Estimated by a model fitted to DFT

| compound | method | remark | work of separation W_sep [J m⁻²] |
|---|---|---|---|
| SrPd2(111) [Fd-3m]/HgF2(100) [Fm-3m] | surrogate r²SCAN+rVV10 | this method failed a lab check: work of separation | 2.97 |
| Nb2C(201) [Pnma]/CrCl3(0001) [R-3] | surrogate r²SCAN+rVV10 | this method failed a lab check: work of separation | 0.63 |
| Mg(0001) [P63/mmc]/LaRu2(111) [Fd-3m] | surrogate r²SCAN+rVV10 | - | 1.76 |
| Pm-3m CoGa(110) on P-3m1 PtS2(0001) | surrogate r²SCAN+rVV10 | this method failed a lab check: work of separation | 0.94 |
| Fm-3m La(111) on Pnnm CaBr2(010) | surrogate r²SCAN+rVV10 | this method failed a lab check: work of separation | 0.55 |
| Na(110) [Im-3m]/ZrSiO4(110) [I41/amd] | surrogate r²SCAN+rVV10 | this method failed a lab check: work of separation | 0.67 |
| Cu3Au(100) [Pm-3m]/Ni2In3(0001) [P-3m1] | surrogate r²SCAN+rVV10 | - | 2.52 |
| Cu(100) [Fm-3m]/NaRhO2(10-14) [R-3m] | surrogate r²SCAN+rVV10 | this method failed a lab check: work of separation | 1.7 |
| PtAl(110) [P213]/RuSi(100) [P213] | surrogate r²SCAN+rVV10 | this method failed a lab check: work of separation | 3.44 |
| NbAu2(11-20) [P6/mmm]/SnS2(0001) [P-3m1] | surrogate r²SCAN+rVV10 | this method failed a lab check: work of separation | 1.31 |
| BeF2(10-11) [P3121]/ThO2(110) [Fm-3m] | surrogate r²SCAN+rVV10 | - | 0.96 |
| Hf(0001)/Pb-terminated PbTiO3(100) interface | surrogate r²SCAN+rVV10 | this method failed a lab check: a work of adhesion's change between two substrates | 1.82 |
| CoSi2(111) [Fm-3m]/Zr5Si3(10-11) [P63/mcm] | surrogate r²SCAN+rVV10 | - | 3.3 |
| Re(0001)/Sr-terminated SrVO3(001) interface | surrogate r²SCAN+rVV10 | this method has passed no lab check, and failed one on pairs that react | 1.18 |
| ZnAs2(100) [P21/c]/SrO(100) [Fm-3m] | surrogate r²SCAN+rVV10 | - | 0.41 |
| GaS(0001) [P63/mmc]/MgS(100) [Fm-3m] | surrogate r²SCAN+rVV10 | - | 0.26 |